Output of a DFT surrogate for possibly hypothetical materials:

Task: estimate the ML-r²SCAN+rVV10 result for monoclinic GeBi2I2Cl6 [P21].
Answer: max. phononic bandgap width 13 1/cm